# Neural-network predictions

With ML-DFT (r2SCAN), we obtain for CsI in Pm-3m, No. 221 a hole effective mass of 1.3 m₀.

Calculations on Si on Ga's site in CdGa4P4S in R3m with ML-r²SCAN with HSE06 band edges (remark: further charges may be stable) yield a trap level Et − Ev (1+/0) of 2.3 eV.

Calculations on Sr₂Ni₂Si in R-3m, No. 166 with ML-r²SCAN+rVV10 yield an estimated electronic band gap of 0.0 eV.

Calculations on Cu3TeSe2 in Imm2 with ML-DFT (r2SCAN) yield a bulk modulus B0 of 71 GPa.

With ML-DFT (PBEsol), we obtain for Mg₉Ag₁₄Ge₉ in Pm-3m, No. 221 a resistivity ρ at 300 K of 20 μΩ·cm.

With ML-DFT (r2SCAN), we obtain for Na2Rh2CeS6 in C2/m a hole effective mass of 2.8 m₀.

With ML-r²SCAN+rVV10, we obtain for BaAs₂F₁₂ in P-1, No. 2 a static dielectric constant κ of 5.4.

Calculations on Al₁₁Ga₂Re₃N₁₆ in P6₃/mmc, No. 194 with ML-DD-RSH-CAM with spin-orbit coupling yield an estimated electronic band gap of 1.8 eV.

With ML-r²SCAN+U, we obtain for Pd₄GaTh₂O₃ in I4/mmm, No. 139 an estimated electronic band gap of 0.0 eV.

Calculations on Rh₂ScPd₄Al₃ in Cmmm, No. 65 with ML-DFT (r2SCAN) yield an estimated electronic band gap of 0.0 eV.

With an ML model of the study of adsorption in HSE06 (starting from r²SCAN's structures), we obtain for Zr₄CoGa (100) in P4/mcc, No. 124 an energy of fluorine adsorption with the Heyd–Scuseria–Ernzerhof (HSE06) functional of -2.7 eV.

Calculations on the Ta₃N₅(110)–Cu(111) interface with ML-r²SCAN+rVV10 with HSE06 band edges yield an electron barrier height of 0.3 eV.

With ML-DFT (r2SCAN), we obtain for BaNiP2O7 in P-1 (remark: without LO-TO splitting) a top zone-centre optical mode of 1204 cm-1.

With ML-DFT (r2SCAN), we obtain for the (101) surface of Nb2H in C222 a vacuum work function of 4.2 eV.

Calculations on the SiTi–a-Al₂O₃ interface with ML-DFT (r2SCAN) (remark: a learned potential made the glass) yield a work of separation with slabs frozen at the interface geometry of 1.7 J/m².

Calculations on ScZrGa (011) in Imma, No. 74 with ML-DFT (r2SCAN) yield a vacuum work function of 3.4 eV.

Calculations on the Pt₂Ga₃/GaN(0001) interface with ML-r²SCAN with HSE06 band edges (remark: this method failed a lab check) yield an electron barrier height of 1.1 eV.

With ML-DFT (r2SCAN), we obtain for Mn3Pt4Ga in I4/mmm a shear modulus of elasticity of 81 GPa.

With ML-DFT (r2SCAN), we obtain for Ag₃Ge₃Pt₂ in Fmm2, No. 42 a plasma energy ħω_p of 4.3 eV.

With ML-r²SCAN, quasi-harmonic to first order, we obtain for C₁₃H₁₈BrClO₃ in P-1, No. 2 a mean linear thermal expansion coefficient at 300 K from r2SCAN of 25 10⁻⁶/K.

With ML-DFT (r2SCAN), we obtain for the Rh–Ag antisite pair in Ag₂Rh in I4/mcm, No. 140 (charge: 0) a formation energy of a close antisite pair of 0.4 eV.

With ML-DFT (r2SCAN), we obtain for the Y–Au antisite pair in Y₄AuTe₃ in Cmmm, No. 65 (charge: 0) a formation energy of a close antisite pair of 3.7 eV.

Calculations on a dilute Rh solute in Ni in P63/mmc with ML-DFT (r2SCAN) yield a heat of solution ΔH_sol from the pure element of 0.1 eV.

Calculations on amorphous B80Mg14Hf6 oxide with ML-DFT (r2SCAN) (remark: a learned potential made the glass) yield a static dielectric constant of 5.1.

With ML-r²SCAN+rVV10, we obtain for Ba₁₂La₄Al₃InSe₂₄ in P1, No. 1 (at 300 kelvin) an isotopically pure lattice thermal conductivity of 0.6 W/mK.

With ML-DFT (r2SCAN), we obtain for a neutral Zn vacancy in ZnNi3O4 in P63/mmc (Zn-rich) a formation energy E_f of 3.7 eV.

With ML-DFT (r2SCAN), we obtain for Sc₃₃GeSi₁₄ in F222, No. 22 a shear modulus of elasticity of 54 GPa.

With ML-r²SCAN with hybrid band edges, we obtain for amorphous B0.8In0.2O1.5 on 4H-SiC (remark: a learned potential made the glass; this method failed a lab check) a conduction-edge offset (B₀.₈In₀.₂O₁.₅ relative to 4H-SiC) of 0.7 eV.

Calculations on CaCdSe2 in R-3m (at 300 K) with ML-r²SCAN+rVV10 yield an isotopically pure lattice thermal conductivity of 2.3 W/mK.

With ML-DFT (r2SCAN), we obtain for amorphous SiB:H (10 at.% Si, 68 at.% B and 22 at.% H, ρ = 1.892 g/cm³) (remark: a learned potential made the glass) a static dielectric constant of 11.

Calculations on the Ti₅Ge₃/AlGaSb₂(110) interface with ML-DFT (r2SCAN) yield an interfacial energy of 0.9 J/m².

Calculations on SrCuZnLu in R3m with ML-DFT (r2SCAN) yield a ΔEf of -0.2 eV atom⁻¹.